Output of a DFT surrogate for possibly hypothetical materials (not first-principles results).

Q: What does ML-r²SCAN give for a crystalline Sc3Pb electrode on a-HfSiO4 (remark: a learned potential made the glass)?
A: The work of separation W_sep without relaxation is 3.05 J/m^2.

Task: estimate the ML-HSE result for Al3AsSe3 [Cm].
Answer: electronic dielectric constant 6.02

Task: estimate the ML-RPBE result for the (0 0 1) face of BaNb2As2 [I4/mmm].
Answer: ΔE_OH* (RPBE) -1.48 eV

Q: What does ML-r2SCAN+rVV10 give for Sr5Ag2P5 [C2/m]?
A: The predicted energy band gap is 0.00 eV.

Task: estimate the ML-r²SCAN result for the (0 1 0) face of Ti2O3 [Cmce].
Answer: WF 3.18 eV

Task: estimate the ML-r²SCAN result for BiGa(SO3)3 [P212121].
Answer: electron band mass 3.1 m_0

Task: estimate the ML-HSE result for MgScGaTe2Se2 [Pna21].
Answer: static εr 11.5

Q: What does ML-r²SCAN give for a TiRe/Si(111) stack?
A: The energy per unit interface area is 0.26 J/m^2.

Task: estimate the ML-r²SCAN result for K2SrV4O12 [P4/nbm].
Answer: hole effective mass mh* 6.2 m_0

Q: What does ML-r2SCAN+rVV10 give for Rb4Mg3Se2S5 [P21/m]?
A: The formation enthalpy is -1.33 eV atom⁻¹.

Q: What does ML-r²SCAN give for the (1 0 0) face of NaCa3SiS3 [Pban]?
A: The E_surf is 0.45 J/m^2.

Q: What does ML-HSE give for Sr6BiPm(BO3)6 [R-3] (remark: 4f levels left out)?
A: The predicted energy band gap is 5.26 eV.

Q: What does ML-r2SCAN with HSE06 band edges give for F_O in Ca3WO6 [R-3] (at the defect's most favorable μ limit) (remark: further charges may be stable)?
A: The defect formation enthalpy with the Fermi energy at midgap is -0.58 eV.

Q: What does ML-HSE06 + spin-orbit coupling give for AlP0.5Sb0.5/Al0.1875Ga0.8125As0.0625Sb0.9375 on a (001) Zn0.625Cd0.375Se substrate (remark: this method failed a lab check)?
A: The Ev(AlP0.5Sb0.5) - Ev(Al0.1875Ga0.8125As0.0625Sb0.9375) is -0.96 eV.

Task: estimate the ML model of a learned potential result for amorphous Si52Sr32Y16 oxynitride with 30% N.
Answer: density 3.77 g/cm^3

Q: What does ML-r2SCAN+rVV10 give for amorphous 66.3HfO2–14.3Nb2O5–19.4ZrO2 (mol%) (remark: a learned potential made the glass)?
A: The E_form is -3.48 eV atom⁻¹.

Task: estimate the ML-r2SCAN, quasi-harmonic to first order result for BiZrO3F [P21].
Answer: average linear CTE at 300 K (r2SCAN) 6.9 ×10⁻⁶ K⁻¹

Q: What does ML-r2SCAN+rVV10 give for the (1 1 0) face of LiInCl4 [Pbcn]?
A: The IP is 8.18 eV.

Q: What does ML-r2SCAN+rVV10 give for ordered Ca3PoI2.4Br1.6 [C2/m]?
A: The modulus of rigidity is 9.8 GPa.

Task: estimate the ML-r²SCAN result for the (1 0 -2) face of TlGdBeF6 [P21/m] (from the bulk band edges).
Answer: IP 7.73 eV

Task: estimate the ML-r2SCAN+rVV10 result for the (1 0 0) face of ordered Cs0.5K0.5AlZnTe1.5Se1.5 [C2221].
Answer: IP 5.05 eV

Task: estimate the ML-r2SCAN+rVV10 result for amorphous 77SnO2–23MgO (mol%) (remark: a learned potential made the glass).
Answer: E_form -1.96 eV atom⁻¹

Q: What does ML-r2SCAN+rVV10 give for LiZnGaSi3S3 [P21]?
A: The formation enthalpy is -0.68 eV atom⁻¹.

Q: What does an ML model of a dielectric-dependent hybrid + spin-orbit coupling give for NaNbO3/Ba0.5Pb0.5HfO3 on a (001) BiIn0.75Lu0.25O3 substrate (remark: this method failed a lab check)?
A: The Ec(Ba0.5Pb0.5HfO3) - Ec(NaNbO3) is 1.58 eV.

Q: What does ML-r²SCAN give for ZnAl2SiN4 [Cmc21] (remark: without LO-TO splitting)?
A: The highest Γ-point phonon frequency is 869 cm^-1.

Task: estimate the ML-r²SCAN result for MnSb on amorphous Al2O3 with 2 O/nm² between them (remark: a learned potential made the glass; this method failed a lab check).
Answer: EWF 5.01 eV

Task: estimate the ML-r²SCAN result for CuScTiS4 [P21].
Answer: hole effective mass mh* 0.67 m_0

Task: estimate the ML-r²SCAN result for Hf in hcp Co at 850 K.
Answer: grain boundary segregation free energy -0.66 eV

Task: estimate the ML-r2SCAN+rVV10 result for N5H4 [P21/m].
Answer: K0 21.4 GPa

Q: What does ML-HSE06 + spin-orbit coupling give for ZnSe/In0.25Al0.75P on GaAs(001) (remark: this method failed a lab check)?
A: The Ec(In0.25Al0.75P) - Ec(ZnSe) is -0.09 eV.

Q: What does ML-r2SCAN+rVV10 with HSE06 band edges give for 1L-PtS2 on an Al(111) electrode (remark: this method failed a lab check)?
A: The Schottky barrier Φn is 0.97 eV.

Task: estimate the ML-HSE result for SrCuSb2O5 [P-1].
Answer: predicted energy band gap 2.63 eV